Task: estimate the ML-r²SCAN result for Ru-doped Ni at 650 K.
Answer: ΔG_seg at grain boundaries -0.23 eV

Task: estimate the ML-r²SCAN result for a crystalline Ti3MoN4/a-HfO2 gate stack, with 4.5 interfacial O atoms per nm² (remark: a learned potential made the glass; this method failed a lab check).
Answer: effective gate work function φ_m,eff 5.13 eV